According to ML-r2SCAN, La2Ni3ZnSn4 [No. 115] has a dip reflectivity R_dip of 41.4 %.
At the ML-r2SCAN level, CaV3CuP4 [Cmcm] shows a dip reflectivity R_dip of 40.6 %.
According to ML-r2SCAN, SrPd3Sn [No. 74] has a dip reflectivity R_dip of 49.7 %.
According to ML-r2SCAN, Sr2Ir2GaAl [No. 26] has a dip reflectivity R_dip of 48.6 %.
According to ML-r2SCAN, Rb2PaO4 [No. 139] has a dip reflectivity R_dip of 3.4 %.
At the ML-r2SCAN level, ZrNbGe [No. 135] shows a dip reflectivity R_dip of 48.5 %.
At the ML-r²SCAN+rVV10 level, Ca4RhS [No. 12] shows a dip reflectivity R_dip of 27.4 %.
At the ML-r2SCAN level, V3CrMn [No. 63] shows a dip reflectivity R_dip of 54.5 %.
At the ML-r2SCAN level, TaIrBi [No. 129] shows a dip reflectivity R_dip of 45.5 %.
According to ML-r2SCAN, Hf4MnZn3 [No. 123] has a dip reflectivity R_dip of 50.1 %.
At the ML-r2SCAN level, Sr2Pt4ZnSe3 [P31m] shows a dip reflectivity R_dip of 34.5 %.
According to ML-r2SCAN, Pt2Cu3Zn4Al [Cmmm] has a dip reflectivity R_dip of 43.2 %.